Values estimated by a neural network for real and hypothetical materials (not simulated directly).

When a-Hf0.54Al0.31La0.09Nb0.06O1.83 is calculated with ML-r2SCAN+rVV10 (remark: a learned potential made the glass), the mass density is 7.28 g/cm^3.
When CrTe2Ge2 (I4/mmm) is calculated with ML-r2SCAN, the formation energy is -0.04 eV atom⁻¹.
We ran ML-r2SCAN on the Al2O3/Lu3In interface (remark: a learned potential made the glass; this method failed a lab check) and found that its effective work function is 3.43 eV.
We ran ML-r2SCAN on N in Ru at 650 K and found that its Gibbs energy of GB segregation is -1.13 eV.